Machine-learning estimates for possibly hypothetical materials (not simulated directly)

When the (10-10) face of AuZr4Zn3 in No. 194 is calculated with ML-r2SCAN meta-GGA, the E_ads(F) from r2SCAN is -2.87 eV.
When the (100) face of Ti7SiC8 in No. 225 is calculated with ML-r2SCAN meta-GGA, the r²SCAN adsorption energy of OH is -0.36 eV.
When the (0001) surface of V5Ga2B2C in R-3m is calculated with ML-RPBE, the E_ads(C) from RPBE is 0.91 eV.
We ran ML-r2SCAN meta-GGA on the (50-52) surface of Re7MnB16 in P-6m2 and found that its r²SCAN adsorption energy of OH is -1.32 eV.
When the (102) surface of Ta5B3 in I4/mcm is calculated with ML-RPBE, the E_ads(O) from RPBE is -2.54 eV.
We ran ML-RPBE on the (10-10) face of U3ZrSb5 in No. 193 and found that its E_ads(O) from RPBE is -1.88 eV.
When the (101) face of Pd2PtBi3 in No. 54 is calculated with ML-RPBE, the E_ads(H) from RPBE is 0.02 eV.
We ran an ML model of the study of adsorption in HSE06 (starting from r²SCAN's structures) on the (010) surface of In2Ge2O7 in P-1 and found that its ΔE_ads(NH3) at the HSE06 level is -1.12 eV.
When the (102) face of InCuZn2 in No. 123 is calculated with an ML model of the study of adsorption in HSE06 (starting from r²SCAN+rVV10's structures), the hydrogen adsorption energy calculated with the HSE06 hybrid functional is 0.18 eV.
We ran ML-r2SCAN meta-GGA on the (010) surface of BaBi2S4 in C2/c and found that its E_ads(N) from r2SCAN is 1.80 eV.
We ran ML-RPBE on the (101) face of ScCoSi2Ge in No. 72 and found that its RPBE E_ad(OH) is -0.87 eV.
We ran ML-RPBE on the (312) surface of BaTi12Tc10Bi2 in P4/mmm and found that its RPBE E_ad(COOH) is -1.98 eV.
We ran ML-RPBE on the (310) face of Dy3Co2Ge4 in No. 65 and found that its E_ads(H) from RPBE is -0.67 eV.
We ran ML-r2SCAN meta-GGA on the (114) surface of LiAu3 in I4/mmm and found that its r²SCAN adsorption energy of H2O is -0.64 eV.
When the (0001) face of ZnIr2Al4 in No. 166 is calculated with an ML model of the study of adsorption in HSE06+D4 (starting from r²SCAN's structures), the HSE06-D4 adsorption energy of OH is -1.01 eV.
We ran ML-RPBE on the (110) face of Hf3Ni6Ti2 in No. 229 and found that its E_ads(S) from RPBE is -3.36 eV.